Values estimated by a neural network for real and hypothetical materials (not first-principles results):

a-La25.1Si12.4O62.5 was studied in ML-r2SCAN+rVV10 (remark: a learned potential made the glass), where its Young's modulus equals 78 GPa.